Tl2Sc4O7 [C2/m] by ML-DD-r2SCANH with spin-orbit coupling → estimated band-gap energy 3.62 eV
melt-quenched amorphous Si-Al-Y-O-N (cation ratio Si:Al:Y = 59:35:6, N/(N+O) = 0.32) by ML-r2SCAN+rVV10 (remark: a learned potential made the glass) → formation energy per atom (E_form) -2.43 eV atom⁻¹
CsVTeO5 [P-1] by ML-r2SCAN → hole mass 4.2 m_e
Hg3InSe4 [I-42m] by ML-r2SCAN → ħω_p (r²SCAN) 2.40 eV
amorphous SiO2/HfO2 with an oxide layer of 75% Pa and 25% Zr by ML-r2SCAN (remark: a learned potential made the glass; this method failed a lab check; the HfO2 is largely crystalline) → gate threshold voltage shift -0.163 V
melt-quenched amorphous NbHfTeOx (Nb:Hf:Te = 71:25:4) by ML-r2SCAN+rVV10 (remark: a learned potential made the glass) → ρ 5.34 g cm⁻³
crystalline V3ScN4/a-HfO2 stack by ML-r2SCAN (remark: a learned potential made the glass) → rigid work of separation 1.77 J/m^2
TaNbGe2N6 [Pmm2] by ML-r2SCAN → estimated band-gap energy 0.93 eV
Pt2HN3 [Cmc2_1] by ML-r2SCAN → hole mass 0.68 m_e
TiO(CO3) [Pmm2] by ML-r2SCAN → CBM effective mass 2.41 m_e
orthorhombic BaCu4S3(010)/orthorhombic YCuS2(100) interface by ML-r2SCAN+rVV10 with HSE06 band edges → valence band lineup (film measured from the substrate) 1.32 eV
MoSe3 [P21/m] by ML-r2SCAN+rVV10 → estimated band-gap energy 0.00 eV
Mg2Ga2SeO4 [P-3m1], at a temperature of 300 K by ML-r2SCAN+rVV10 → phonon thermal conductivity of the isotopically pure crystal 14.8 W/m·K
tungsten, dilute Hf dopant by ML-r2SCAN → impurity solution energy relative to its pure element -0.17 eV
Er3VO5(OH)3(001) slab [P2_1/m], from the bulk band edges by ML-HSE06 (remark: 4f levels left out) → ionisation energy 4.64 eV
CsUIrO6 [Imma], neutral cesium vacancy, at the Cs-rich extreme by ML-r2SCAN → formation enthalpy 4.40 eV